Estimates for ideal, clean interfaces

Fm-3m Co2FeAl(110) on Pnnm InS(100) by estimated r²SCAN+rVV10 (remark: this method failed a lab check: work of separation) → work of separation 1.76 J/m²